Hf₄TiN₄ [I4/m, no. 87] was studied in ML-r2SCAN meta-GGA, where its shear modulus equals 137 GPa.

Sc₂RuCu₃Ge₄ [P4̄m2, no. 115] was studied in ML-r2SCAN meta-GGA, where its bulk modulus equals 125 GPa.

HfTiO₄ (hafnium titanate) [P2₁/c, no. 14] was studied in ML-r2SCAN meta-GGA, where its mean electron mass equals 1.79 electron masses.

BaCaBeB2P4 [C2/m] was studied in ML-r2SCAN+rVV10, where its mean electron mass equals 0.49 electron masses.

The (103̄) face of CaY₂Ag₂O₅ [P2₁/m, no. 11] was studied in ML-r2SCAN meta-GGA, where its surface energy equals 0.83 J/m².

Within ML-r2SCAN meta-GGA, LiTbP₄O₁₂ (lithium terbium polyphosphate) [C2/c, no. 15] is found to have a hole mass of 14.7 m_e.

Within ML-r2SCAN meta-GGA, WIr/β-Ga₂O₃(100) is found to have an interface energy of 2.39 J/m².

TiN(001) on LaScO₃(100) was studied in ML-r2SCAN+rVV10 with HSE06 band edges, where its electron barrier equals 1.63 eV.

amorphous Ge₀.₃₇As₀.₄₈Te₀.₁₅ was studied in ML-r2SCAN meta-GGA (remark: a learned potential made the glass), where its static dielectric constant equals 22.8.

Within ML-r2SCAN meta-GGA, Nb₆Mn₅Fe [Immm, no. 71] is found to have a plasma frequency of 4.34 eV.

Within ML-r2SCAN meta-GGA, the (213̄0) face of Li₂Ru [P6/mmm, no. 191] is found to have a work function of 2.82 eV.

Within ML-r2SCAN+rVV10, amorphous tellurium silicon germanium oxynitride (Si/(Te+Si+Ge) = 0.15, Ge/(Te+Si+Ge) = 0.07, N/(N+O) = 0.22) (remark: a learned potential made the glass) is found to have a Young's modulus of 53 GPa.

The (011) surface of HfZr2Co [Immm] was studied in ML-r2SCAN meta-GGA, where its work function equals 3.49 eV.

amorphous Zr₀.₆₅Ge₀.₂₈W₀.₀₇O₂.₀₇ was studied in ML-r2SCAN+rVV10 (remark: a learned potential made the glass), where its density equals 5.24 g/cm³.

Within ML-r2SCAN with HSE06 band edges, La/GaN(0001̄) (remark: this method failed a lab check) is found to have an electron barrier of 0.69 eV.

Within ML-r2SCAN meta-GGA, amorphous Ti₀.₇₄Nb₀.₂₆O₂.₁₃ (remark: a learned potential made the glass) is found to have a static dielectric constant of 30.4.

Within ML-r2SCAN meta-GGA, HgF4 [Fdd2] is found to have a bulk modulus of 20.9 GPa.

the YAlO₃/LaAlO₃ heterojunction (substrate: SrTiO₃(001)) was studied in an ML model of a dielectric-dependent hybrid + spin-orbit coupling (remark: this method failed a lab check), where its electron barrier from the first layer into the second equals -1.44 eV.

A native F interstitial in Ag₂AsO₃F [C2/c, no. 15] was studied in ML-HSE06 hybrid DFT (remark: further charges may be stable), where its transition level above valence band (0/-1) equals 0.64 eV.

Ca3(VO4)2·8H2O [C2/m] was studied in ML-r2SCAN+rVV10, where its mean electron mass equals 14.3 electron masses.

SrMg₂P₂ [I4/mcm, no. 140] was studied in ML-HSE06 with spin-orbit coupling where it matters, averaged at 300 K, over all directions, where its mean hole mass in HSE06 equals 0.62 mₑ.

Within ML-r2SCAN meta-GGA, the (111) surface of CaDyLuTa2WN6 [C2221] is found to have a surface energy of 2.28 J/m².

Yb3Si5 on ZnO(10-10) was studied in ML-r2SCAN meta-GGA, where its interface energy equals -2.18 J/m².

Within ML-r2SCAN+rVV10, the (210) face of beta-beryllium monoxide is found to have a surface energy of 1.64 J/m².